# ML estimates for real and hypothetical materials (not calculations)

* Ga₃Mg₆Ge₈As₂P₁₅ (space group C222₁), (3 1 0)-oriented surface: ML-r²SCAN surface energy per unit area 0.87 J m-2
* CdTiSnSe4 (space group Imma), (101) surface: ML-r2SCAN+rVV10 surface energy per unit area 0.38 J m-2
* SnZr₁₇B₃₆ (space group R3̄m), (202̄5)-oriented surface: ML-r²SCAN surface energy per unit area 2.91 J m-2
* MnV₃Ta₂ (space group R3̄m), (101̄4)-oriented surface: ML-r²SCAN surface energy per unit area 3.33 J m-2
* Ni₃In₄TaHo₄ (space group P6̄2m), (202̄1)-oriented surface: ML-r²SCAN surface energy per unit area 1.38 J m-2
* InPd₃Sc₂ (space group P3̄m1), (101̄0)-oriented surface: ML-PBEsol surface energy per unit area 1.51 J m-2
* Na₂OC (space group Cmcm), (3 1 0)-oriented surface: ML-r2SCAN+rVV10 surface energy per unit area 0.42 J m-2
* ZrCuGeSi (space group P4/nmm), (113) surface: ML-r²SCAN surface energy per unit area 1.65 J m-2